A fitted model's guesses for possibly hypothetical materials (not simulated directly).

Cr3SnMoF15 (space group Ima2, no. 46) by ML-r²SCAN+U and HSE06 => ε∞ 2.50
FeNpO4 (space group C2/m, no. 12) by ML-r2SCAN => ε∞ 7.01
In3AsSe3 (space group Cm) by ML-r2SCAN => high-frequency dielectric constant ε∞ (r2SCAN) 8.0
CuTe8As4Au3 (space group P212121) by ML-HSE06 => ε∞ 15.6
Mg8Sc8AsO8N7 (space group P1, no. 1) by ML-r2SCAN => high-frequency dielectric constant ε∞ (r2SCAN) 6.05
Rb4BaCa4SiO9 (space group P4nc, no. 104) by ML-HSE06 => ε∞ 2.94
V11O12 (space group P-1, no. 2) by ML-HSE06, on the structure from r²SCAN+U => ε∞ 7.53
ScSi2BiS7 (space group R-3, no. 148) by ML-r2SCAN => high-frequency dielectric constant ε∞ (r2SCAN) 6.32